ML-hybrid DFT (HSE06) gives NaCrUO6(AsO3) (P-1) a predicted lowest direct bandgap of 3.9 eV.
ML-DFT (r2SCAN) gives V2GaReAu3 (Fmmm) an imaginary dielectric function ε_2(633 nm) of 29.
ML-r²SCAN+rVV10 gives Rb4Ag2SbAs (C2) a mass per unit volume of 4.5 g/cm³.
ML-DFT (r2SCAN) predicts that YPGe (P2_1/m) has an elastic modulus (E) of 126 GPa.